Rough figures, taken from calculations and perturbed at random.

What does approximate DFT-r2SCAN give for the transition level above valence band (0/-2) of Sr<sub>Hf</sub> in baddeleyite-type HfO<sub>2</sub> (remark: the host may rearrange around Sr_Hf(0))? 0.7 eV.
The approximate DFT-r2SCAN result for the solute-vacancy binding energy (positive if they attract) of Pd migration by the vacancy mechanism in W (Im-3m, bcc, on W's site, paired with a vacancy of W) is 0.63 eV.
Density functional theory with approximate DFT-r2SCAN puts the segregation energy at the deepest site for Cd in hcp Co at 400 K at -0.99 eV.
The entry for the GaN/In<sub>0.125</sub>Al<sub>0.25</sub>Ga<sub>0.625</sub>N heterojunction on a (0001) In<sub>0.125</sub>Ga<sub>0.875</sub>N substrate records the approximate HSE06 with spin–orbit coupling electron barrier from the first layer into the second as -0.06 eV.
Modelling the Si<sub>0.5</sub>Ge<sub>0.5</sub>/Ge(001) heterojunction with an interfacial Ge or Si atom replaced by C (0.78×10¹⁴ atoms/cm²) (remark: the alloy is an ordered stand-in) with approximate DFT-r2SCAN, one finds that the segregation energy (from the interior of Si0.5Ge0.5) is about 0.02 eV.
With the approximate DFT-HSE06 functional, the binding energy (positive if they attract) (between neutral defects) for Mg<sub>Al</sub>–Vac<sub>Al</sub> in alpha-Al<sub>2</sub>O<sub>3</sub> (R-3c, no. 167) (remark: Mg_Al–v_Al(0) can rearrange into a lower defect; Mg_Al–v_Al can rearrange into a lower defect; v_Al can rearrange into a lower defect) works out to 0.70 eV.
The value we adopt for the approximate DFT-HSE06 migration barrier (in all three dimensions) of diffusion of interstitial copper in rhombohedral LaAlO<sub>3</sub> (+1 charge state) is 0.9 eV.
Based on approximate r2SCAN+rVV10, the unrelaxed work of separation for monolayer HfS2 on PdTe2 is estimated at 0.07 J/m².
Method: approximate DFT-r2SCAN; property: lowest energy found relative to the nearest pair (charge -3, 4.54 Å apart); structure: P<sub>N</sub>–Vac<sub>Ga</sub> in GaN (remark: P_N–v_Ga can rearrange into a lower defect); value: about 1.10 eV.
For In<sub>Hf</sub>–Cu<sub>i</sub> in monoclinic HfO<sub>2</sub> (P2<sub>1</sub>/c, no. 14), the transition level above valence band (+2/+1) at the approximate PBE0 level of theory is about 1.1 eV.
Our approximate DFT-r2SCAN estimate of the segregation energy (from the interior of Si0.75Ge0.25) for an interstitial O atom at the Si<sub>0.75</sub>Ge<sub>0.25</sub>-on-Si(001) interface (1.69×10¹⁴ atoms/cm²) (remark: the alloy is an ordered stand-in; a nearly equal site gives another shift) is about -0.02 eV.
The table lists the approximate DFT-HSE06 binding energy (positive if they attract) (between neutral defects) for Be on Al's site next to Te on As's site in zinc-blende AlAs (F-43m) as 2.6 eV.
If approximate r2SCAN+rVV10 with HSE06 band edges is used for monolayer MoS2 on HfTe2 (remark: this method failed a lab check: a barrier's change between two contacts, against spectra), the resulting electron barrier is about 0.5 eV.
We consider migration of the Mn<sub>Ni</sub>–Vac<sub>Ni</sub> pair in Ni, for which the approximate DFT-r2SCAN solute-vacancy binding energy (positive if they attract) is -0.07 eV.
Using approximate DFT-r2SCAN, we find that the free energy of segregation to grain boundaries for Ge-doped Ir at 600 K is about -0.87 eV.
[approximate r2SCAN+rVV10 with HSE06 band edges] The hole barrier from the lower sheet into the upper for SiH on ZrS3 (remark: this method failed a lab check: barrier for holes) is about -1.44 eV.
The approximate DFT-r2SCAN value of the segregation energy (from the interior of GaN) for boron sitting on aluminum or gallium sites where the AlN layer meets the underlying GaN(0001) (2.85×10¹⁴ atoms/cm²) is -0.1 eV.
With approximate r2SCAN+rVV10 with HSE06 band edges, the hole barrier from the lower sheet into the upper for a PtSSe/MgPSe<sub>3</sub> van der Waals heterostructure (remark: this method failed a lab check: barrier for holes) is about -0.55 eV.
